Learned estimates of DFT results for known or invented materials (not calculations):

When Fm-3m Mg2Ge(110) deposited on I-42d CuInS2(103) is calculated with ML-r2SCAN+rVV10 (remark: this method failed a lab check), the work of separation is 1.4 J/m².
We ran ML-r2SCAN+rVV10 on R3m InSe(0001) deposited on Fm-3m SrSe(100) (remark: this method failed a lab check) and found that its work of separation is 0.3 J/m².
We ran ML-r2SCAN+rVV10 on C2/m TaTe2(20-1) deposited on I-42d CuBS2(101) (remark: this method failed a lab check) and found that its work of separation is 0.5 J/m².
We ran ML-r2SCAN+rVV10 on Fddd Ag2SeO4(001) on F-43m InP(110) (remark: this method failed a lab check) and found that its work of separation is 1.1 J/m².